Surrogate-model predictions

estimated r2SCAN+rVV10 predicts that pyrite-type RuTe2(110) on top of orthorhombic BaCeO3(001) has an interface separation energy of 0.87 J/m².
estimated r2SCAN+rVV10 predicts that cubic ZrIr3(111) on top of tetragonal CoPt(100) has an interface separation energy of 4.27 J/m².
estimated r2SCAN+rVV10 gives cubic Nb3Sn(110) on top of cubic HfW2(110) an interface separation energy of 6.88 J/m².
estimated r2SCAN+rVV10 predicts that hexagonal Re(0001) on top of cubic ScPt(110) has an interface separation energy of 3.46 J/m².